These calculated values have been blurred a little, so none is exact

1. 4H-SiC (space group P63mc), P_C substitutional defect paired with P occupying one Si site at nearest-neighbour distance: approximate HSE06 transition level above valence band (+2/0) 2.37 eV
2. monoclinic HfO2, Sr occupying one Hf site with Mg occupying one Hf site as its nearest neighbour: approximate HSE06 (remark: the host may rearrange around Mg_Hf–Sr_Hf(-2); Mg_Hf–Sr_Hf(-4) may not be converged) ε(-2/-4) above the valence band maximum 2.1 eV